# Neural-network predictions for materials that may not exist (not first-principles results)

When tetragonal PrOBr(001) on top of orthorhombic SiSe<sub>2</sub>(010) is calculated with ML-r²SCAN+rVV10 with HSE06 band edges (remark: 4f levels left out), the valence offset (film less substrate) is -1.31 eV.
We ran ML-r²SCAN+rVV10 with HSE06 band edges on tetragonal ThOTe(001) on top of monoclinic ZrS<sub>3</sub>(001) and found that its valence offset (film less substrate) is 1.19 eV.
We ran ML-r²SCAN+rVV10 with HSE06 band edges on zinc-blende ZnTe(110) on top of cubic BaZrO<sub>3</sub>(100), fit 3 and found that its valence offset (film less substrate) is 2.11 eV.
When zinc-blende ZnTe(110) on top of tetragonal CdAs<sub>2</sub>(100) is calculated with ML-r²SCAN+rVV10 with HSE06 band edges, the valence offset (film less substrate) is -0.12 eV.
When P-3m1 La2O2Se(0001) on Fm-3m BaTe(100) is calculated with ML-r²SCAN+rVV10 with HSE06 band edges, the valence offset (film less substrate) is -0.50 eV.
We ran ML-r²SCAN+rVV10 with HSE06 band edges on Fm-3m BaSe(100) on P63mc ZnO(11-20), fit 3 and found that its valence offset (film less substrate) is 1.15 eV.
We ran ML-r²SCAN+rVV10 with HSE06 band edges on rosiaite-type PbSb<sub>2</sub>O<sub>6</sub>(10-12) on top of orthorhombic Gd<sub>3</sub>GaO<sub>6</sub>(110) (remark: 4f levels left out) and found that its valence offset (film less substrate) is 0.26 eV.
When cubic PbTe(111) on top of α-Cr<sub>2</sub>O<sub>3</sub>(0001) is calculated with ML-r²SCAN+rVV10 with HSE06 band edges, the valence offset (film less substrate) is 2.12 eV.
When cubic C(100) on top of orthorhombic Sb<sub>2</sub>Se<sub>3</sub>(100) is calculated with ML-r²SCAN+rVV10 with HSE06 band edges, the valence offset (film less substrate) is -0.70 eV.
When orthorhombic La<sub>3</sub>TaO<sub>7</sub>(001) on top of monoclinic MnPS<sub>3</sub>(001) is calculated with ML-r²SCAN+rVV10 with HSE06 band edges, the valence offset (film less substrate) is 0.78 eV.
We ran ML-r²SCAN+rVV10 with HSE06 band edges on R-3c Al2O3(01-12) on P63/m Si3N4(10-10) and found that its valence offset (film less substrate) is -2.20 eV.
We ran ML-r²SCAN+rVV10 with HSE06 band edges on Fm-3m CaF2(111) on Pna21 CdP2(100) and found that its valence offset (film less substrate) is -5.19 eV.